Estimates for ideal, clean interfaces

| Crystal | Functional | Ideal work of separation [J m-2] |
|---|---|---|
| hexagonal Nb₄AlC₃(0001) on a WC-type ZrTe(101̄0) substrate | ML-predicted r²SCAN+rVV10 | 2.26 |
| face-centered cubic Pt(100) on a cubic Laves phase NdMg₂(100) substrate | ML-predicted r²SCAN+rVV10 | 4.56 |